Predictions of a model fitted to DFT for real and hypothetical materials (not simulated directly)

ML-DFT (r2SCAN) run on TiMo3N4 [P-6m2], (0001) surface finished: surface energy per unit area = 1.83 J/m2